# Properties predicted by machine learning for possibly hypothetical materials (not simulated directly)

We ran ML-r2SCAN on Sr₃Pd₄Pt₄ (101) (space group No. 71) and found that its surface formation energy is 1.2 J/m².
When Na₃Y₃Te₂S₄ (201) (space group No. 21) is calculated with ML-r2SCAN, the surface formation energy is 0.5 J/m².